Within ML-r2SCAN with HSE06 band edges, the ScGa3/ZnS(110) metal-semiconductor junction (remark: this method failed a lab check) is found to have an electron barrier of 1.13 eV.
the Sc2Sb/O-terminated diamond(100) metal-semiconductor junction was studied in ML-r2SCAN with HSE06 band edges (remark: this method failed a lab check), where its electron barrier equals 3.10 eV.
Within ML-r2SCAN with HSE06 band edges, the Tb/ZnO(000-1) metal-semiconductor junction (remark: this method failed a lab check; 4f levels left out) is found to have an electron barrier of -0.10 eV.
ZrCr2 on α-Ga2O3(0001) was studied in ML-r2SCAN with HSE06 band edges (remark: this method failed a lab check), where its electron barrier equals 0.20 eV.
Within ML-r2SCAN with HSE06 band edges, the YRh/ZnTe(001) metal-semiconductor junction (remark: this method failed a lab check) is found to have an electron barrier of 0.76 eV.
the Zr5Te4/Si(111) metal-semiconductor junction was studied in ML-r2SCAN with HSE06 band edges (remark: this method failed a lab check), where its electron barrier equals 0.38 eV.
Within ML-r2SCAN with HSE06 band edges, Hf2Ga3 on Si(001), with segregated W (remark: this method failed a lab check) is found to have an electron barrier of 0.31 eV.
the Zr3Si2/GaN(0001) metal-semiconductor junction was studied in ML-r2SCAN with HSE06 band edges (remark: this method failed a lab check), where its electron barrier equals 0.45 eV.
the NbB/diamond(110) metal-semiconductor junction was studied in ML-r2SCAN with HSE06 band edges (remark: this method failed a lab check), where its electron barrier equals 4.34 eV.
the ScAl3/InGaP2(001) metal-semiconductor junction was studied in ML-r2SCAN with HSE06 band edges (remark: this method failed a lab check), where its electron barrier equals 0.61 eV.
Within ML-r2SCAN with HSE06 band edges, the ZrIr2/AlGaSb2(001) metal-semiconductor junction (remark: this method failed a lab check) is found to have an electron barrier of 0.47 eV.
the TiNi/Si(110) metal-semiconductor junction was studied in ML-r2SCAN with HSE06 band edges (remark: this method failed a lab check), where its electron barrier equals 0.37 eV.
LaRu2 on β-Ga2O3(-201) was studied in ML-r2SCAN with HSE06 band edges (remark: this method failed a lab check), where its electron barrier equals -0.14 eV.
Within ML-r2SCAN with HSE06 band edges, the RhGe/c-BN(001) metal-semiconductor junction (remark: this method failed a lab check) is found to have an electron barrier of 3.47 eV.
Within ML-r2SCAN with HSE06 band edges, the YGa6/GaAs(100) metal-semiconductor junction (remark: this method failed a lab check) is found to have an electron barrier of 0.36 eV.
Within ML-r2SCAN with HSE06 band edges, the NiAs/ZnO(000-1) metal-semiconductor junction (remark: this method failed a lab check) is found to have an electron barrier of 0.47 eV.